# Learned estimates of DFT results for known or invented materials

ML-r²SCAN+rVV10 predicts that amorphous Zn13Se87 (remark: a learned potential made the glass) has a formation energy per atom of -0.07 eV atom⁻¹.
ML-r²SCAN+rVV10 gives amorphous Al68Ni32 oxide (remark: a learned potential made the glass) a formation energy per atom of -2.83 eV atom⁻¹.
ML-r²SCAN+rVV10 gives melt-quenched amorphous Hf0.67Mg0.19Si0.14O1.81 (remark: a learned potential made the glass) a formation energy per atom of -3.51 eV atom⁻¹.
ML-r²SCAN+rVV10 gives melt-quenched amorphous Al9S22Te69 (remark: a learned potential made the glass) a formation energy per atom of -0.10 eV atom⁻¹.